According to ML-DFT (r2SCAN), AsPO4 (space group P3121) has an electron Frohlich coupling of 4.1.

At the ML-DFT (r2SCAN) level, AgCu3F7 (space group Cmmm) shows an electron Frohlich coupling of 7.9.

According to ML-DFT (r2SCAN), Ba3Ga2WO9 (space group Immm) has an electron Frohlich coupling of 3.8.

According to ML-DFT (r2SCAN), ordered HgSe0.875S0.125 (space group F-43m) has an electron Frohlich coupling of 0.203.

At the ML-DFT (r2SCAN) level, Ba3Mn10CdS11 (space group P-1) shows an electron Frohlich coupling of 2.40.

At the ML-DFT (r2SCAN) level, Mg2BN2H (space group Pnma) shows an electron Frohlich coupling of 1.77.

According to ML-DFT (r2SCAN), Fr3OsO4 (space group I4/mmm) has an electron Frohlich coupling of 7.1.

According to ML-DFT (r2SCAN), ordered Cd0.5Mg0.5GeP2 (space group I-4) has an electron Frohlich coupling of 0.191.

At the ML-r2SCAN+rVV10 and r2SCAN level, Ba3LaYS6 (space group R-3c) shows an electron Frohlich coupling of 3.00.

At the ML-DFT (r2SCAN) level, YSbO4 (space group I41/a) shows an electron Frohlich coupling of 1.86.

At the ML-r2SCAN+rVV10 and r2SCAN level, H (space group P63/mmc) shows an electron Frohlich coupling of 1.97.

According to ML-DFT (r2SCAN), CaGeCO5 (space group C2/c) has an electron Frohlich coupling of 2.44.

According to ML-r2SCAN+rVV10 and r2SCAN, Zn2AuSbO6 (space group Amm2) has an electron Frohlich coupling of 2.15.

At the ML-DFT (r2SCAN) level, SrHgGeSe4 (space group C2) shows an electron Frohlich coupling of 1.64.

At the ML-DFT (r2SCAN) level, SrNd2Ga2O7 (space group Cmcm) shows an electron Frohlich coupling of 2.03.

According to ML-r2SCAN+rVV10 and r2SCAN, strontium selenide (space group Fm-3m) has an electron Frohlich coupling of 1.71.

According to ML-DFT (r2SCAN), Zn2GeTe4 (space group I-42m) has an electron Frohlich coupling of 0.355.

According to ML-DFT (r2SCAN), CsCa7Ga7N8O10 (space group C2/c) has an electron Frohlich coupling of 2.57.

At the ML-r2SCAN+rVV10 and r2SCAN level, C2H5CsN3O3PS2 (space group P-1) shows an electron Frohlich coupling of 6.7.

According to ML-DFT (r2SCAN), Mg2ScSbO6 (space group R3) has an electron Frohlich coupling of 1.77.

At the ML-DFT (r2SCAN) level, Cs3NbH6Os2O12 (space group R3) shows an electron Frohlich coupling of 9.6.

According to ML-DFT (r2SCAN), Sr2Mg5Si8O22F2 (space group C2/m) has an electron Frohlich coupling of 2.57.

According to ML-DFT (r2SCAN), Mg2ZnIn2AuS6 (space group P1) has an electron Frohlich coupling of 1.07.

At the ML-r2SCAN+rVV10 and r2SCAN level, ordered Mg1.5Hg1.5Ga3P2Se4 (space group P63) shows an electron Frohlich coupling of 0.41.